Ta2Ga3Fe5MoRu3 (P4/mmm) by ML-r²SCAN => predicted band gap 0.00 eV
CaFeHfNbO7 (Cc) by ML-r2SCAN+U => effective mass of a hole (m*$_{h}$) 5.5 mₑ
Sn$_{32}$SiP$_{31}$(100) slab (P$\bar{4}$3m, #215) by ML-r2SCAN+rVV10 => surface energy per unit area 0.74 J m-2
InAlAs$_{2}$(001)–V$_{3}$Pd interface by ML-r²SCAN => interfacial energy σ 0.59 J m-2
Ga$_{0.05}$Ge$_{0.31}$Si$_{0.06}$Te$_{0.5}$Se$_{0.08}$ glass by ML-HSE (remark: a learned potential made the glass) => predicted band gap (tail states excluded) 1.41 eV
BaZnGeS$_{4}$ (I222, #23) by ML-r²SCAN => conduction-band effective mass 0.63 mₑ
Cs$_{3}$RbAs$_{2}$Br$_{12}$ (P1, #1) by ML-HSE => electronic dielectric constant 3.53
scandium gallium antimonide (ScGa$_{3}$Sb$_{4}$) (P$\bar{4}$3m, #215), (210) surface, from the bulk band edges by ML-HSE => VBM depth below vacuum 4.72 eV
TiZn$_{9}$Cd$_{4}$Cu$_{2}$S$_{16}$ (Pm, #6) by ML-r²SCAN => predicted band gap 0.78 eV
lanthanum carbide (LaC) (C2/m, #12) by ML-r2SCAN+rVV10 => bulk modulus 41.0 GPa
Mn-Cr-Sn-Pd compound Mn$_{6}$CrSn$_{4}$Pd$_{12}$ (I4mm, #107) by ML-GGA-PBEsol => intrinsic resistivity at 300 K 19.2 μΩ·cm
Al$_{0.43}$La$_{0.28}$Si$_{0.18}$Ti$_{0.11}$O$_{1.645}$ glass by ML-r²SCAN (remark: a learned potential made the glass) => formation energy per atom -3.30 eV per atom
YAg$_{2}$C$_{5}$Te$_{8}$(100) slab (I4/mmm, #139) by ML-r²SCAN => E$_{ad}$ of F using r²SCAN -0.66 eV
Hf$_{3}$GeO$_{8}$ (I$\bar{4}$2m, #121), antimony atom occupying a germanium lattice site (SbGe) by ML-r2SCAN with HSE06 band edges (remark: further charges may be stable) => transition level ε(0/1−) measured from the VBM 4.15 eV
gallium aluminum iodide (GaAlI$_{4}$) (Pna2$_{1}$, #33) by ML-r²SCAN => bulk modulus 8.0 GPa
gadolinium tantalum tungsten oxide (GdTa$_{3}$W$_{3}$O$_{18}$) (P6$_{3}$mc, #186) by ML-HSE => predicted band gap 5.18 eV
yttrium zirconium strontium nitride (Y$_{7}$ZrSr$_{4}$N$_{16}$) (Pm, #6), (121) surface by ML-r²SCAN => surface energy per unit area 0.97 J m-2
film of Li$_{2}$Te(110) on Cs$_{2}$O(10$\bar{1}$4), fit 2 by ML-r2SCAN+rVV10 with HSE06 band edges => barrier height for holes going from the film to the substrate -0.57 eV
KBaRh$_{3}$PtBi$_{4}$(010) slab (P$\bar{1}$, #2) by ML-r2SCAN+rVV10 => workfunction 3.58 eV
Sm$_{2}$ThGa$_{11}$Co$_{3}$Pd$_{5}$ (Cmcm, #63) by ML-r²SCAN => intrinsic resistivity at 300 K 43.5 μΩ·cm
cesium aluminum selenide (CsAl$_{2}$Se$_{3}$) (P$\bar{3}$m1, #164), cesium vacancy (VCs) by ML-r2SCAN with HSE06 band edges (remark: further charges may be stable) => transition level ε(0/1−) measured from the VBM 0.61 eV
amorphous Te43Se57 by ML-r2SCAN+rVV10 (remark: a learned potential made the glass) => density (d) 5.04 g/cm3
CuZn(110) on a WO$_{2}$(111) (tugarinovite type) substrate by ML-r2SCAN+rVV10 (remark: this method failed a lab check) => ideal work of separation 1.40 J m-2
lanthanum indium germanide (La$_{2}$InGe$_{2}$) (P4/mbm, #127), (100) surface by ML-r²SCAN => workfunction 3.52 eV
Rh(001) on an YTaO$_{4}$($\bar{1}$11) (M′-fergusonite type) substrate by ML-r2SCAN+rVV10 with HSE06 band edges => n-type Schottky barrier 2.27 eV
Hf-Pb-Bi compound HfPbBi (Fddd, #70) by ML-r2SCAN, from the Fermi surface => mean plasma energy ħω_p 3.86 eV
PSnO (P4/nmm, #129) by ML-r²SCAN => bare plasma frequency ω$_{pl}$ 5.33 eV
Tl3AgMn2Cl9 (P-3m1) by ML-r2SCAN+U+rVV10 => bare plasma frequency ω$_{pl}$ 1.38 eV
film of Ga$_{4}$GeO$_{8}$(20$\bar{1}$) on Si(100) by ML-r2SCAN+rVV10 with HSE06 band edges => barrier height for holes going from the film to the substrate -3.46 eV
Li-In-Sn compound Li$_{5}$InSn (R3m, #160) by ML-r2SCAN+rVV10 => modulus of rigidity (G) 24.0 GPa
Ag$_{2}$Cr$_{3}$Hf$_{4}$Si$_{3}$O$_{24}$ (C2, #5) by ML-r²SCAN => static dielectric constant κ 11.3
film of crystalline Ti$_{3}$MoN$_{4}$ on HfO$_{2}$ by ML-r²SCAN (remark: a learned potential made the glass; this method failed a lab check) => effective gate work function φ$_{m}$,eff 3.76 eV